Surrogate-model predictions

Compound	Space group	Case	Method	Migration barrier [eV]
Si$_3$N$_4$	P6$_3$/m	Pd$_\text{i}$ migration, β-phase, 1+ charge state	ML-estimated r²SCAN	0.28
ZnO	P6$_3$mc	Ni$_\text{i}$ migration, wurtzite, neutral charge state	ML-predicted r²SCAN	0.77
BN	P6$_3$/mmc	La$_\text{i}$ migration, hexagonal, 3+ charge state	surrogate r²SCAN	0.81
HfO2	Pca21	As migration by the interstitial mechanism, polar orthorhombic, charge +1	ML-estimated r²SCAN	1.51
SiC	F-43m	N migration by the vacancy mechanism, 3C, on Si's site, paired with a vacancy of Si, charge +1	estimated HSE	7
Si	Fd-3m	Sb migration by the interstitial mechanism, diamond-cubic, charge +3	ML-predicted r²SCAN	1.49
TiO$_2$	I4$_1$/amd	Zr$_\text{i}$ migration, anatase, 2+ charge state	ML-predicted HSE	1.52
In$_2$O$_3$	Ia$\bar{3}$	Ti$_\text{i}$ migration, bixbyite, 2+ charge state	ML-predicted HSE	1.57
BeO	P6$_3$mc	Pt$_\text{i}$ migration, wurtzite, 2+ charge state	ML-estimated HSE	1.55
NiSi	Pnma	vacancy-assisted diffusion of substitutional Mn on Si sites, orthorhombic	ML-estimated r²SCAN	1.72
HfZrO4	Pc	Au migration by the interstitial mechanism, ordered ferroelectric, charge +2	ML-estimated HSE	1.74
GeO2	P42/mnm	As migration by the interstitial mechanism, rutile, charge +3	ML-r²SCAN	1.88
CdTe	F$\bar{4}$3m	P$_\text{i}$ migration, zinc-blende, 3+ charge state	estimated r²SCAN	0.98
CaF$_2$	Fm$\bar{3}$m	Ga$_\text{i}$ migration, fluorite-type, 1+ charge state	ML-estimated r²SCAN	1.21
YOF	R$\bar{3}$m	W$_\text{i}$ migration, rhombohedral, neutral charge state	ML-estimated r²SCAN	1.92
ZrSiO$_4$	I4$_1$/amd	Ge$_\text{i}$ migration, zircon-type, 4+ charge state	surrogate r²SCAN	1.08
MgO	Fm$\bar{3}$m	Mn$_\text{i}$ migration, rock-salt, 1+ charge state	ML-r²SCAN	0.38
WSe2	P63/mmc	Ru migration by the interstitial mechanism, bulk 2H, charge +1	ML-HSE	1.36
GaAs	F$\bar{4}$3m	S$_\text{i}$ migration, zinc-blende, 1+ charge state	ML-predicted HSE	1.03
Y$_2$O$_3$	Ia$\bar{3}$	Se$_\text{i}$ migration, bixbyite, 6+ charge state	estimated r²SCAN	2.52
ZrO$_2$	P4$_2$/nmc	Au$_\text{i}$ migration, tetragonal, 3+ charge state	estimated HSE	2.31
GaP	F$\bar{4}$3m	N$_\text{i}$ migration, zinc-blende, 3- charge state	surrogate HSE	1.57
Al$_2$O$_3$	C2/m	Mn$_\text{i}$ migration, θ-phase, 1+ charge state	estimated r²SCAN	0.35
ZnS	F-43m	Ta migration by the interstitial mechanism, zinc-blende, charge +1	ML-predicted r²SCAN	1.13
TaC	Fm$\bar{3}$m	vacancy-assisted diffusion of substitutional Re on C sites, rock-salt	surrogate r²SCAN	4.22
ZnTe	F$\bar{4}$3m	W$_\text{i}$ migration, zinc-blende, 2+ charge state	ML-HSE	1.33
LaAlO$_3$	R$\bar{3}$c	N$_\text{i}$ migration, rhombohedral, 1+ charge state	estimated r²SCAN	1.9
SnO$_2$	P4$_2$/mnm	vacancy-assisted diffusion of substitutional Y on Sn sites, rutile, 5- charge state	surrogate r²SCAN	2.65
Ge	Fd$\bar{3}$m	vacancy-assisted diffusion of substitutional Ba on Ge sites, diamond-cubic, 4- charge state	estimated HSE	2.39
C	Fd$\bar{3}$m	Sb$_\text{i}$ migration, diamond-cubic, 1- charge state	ML-HSE	5.8
AlAs	F$\bar{4}$3m	W$_\text{i}$ migration, zinc-blende, 1+ charge state	surrogate r²SCAN	1.49
InGaAs2	P-4m2	Fe migration by the interstitial mechanism, ordered zinc-blende, charge 0	estimated HSE	0.33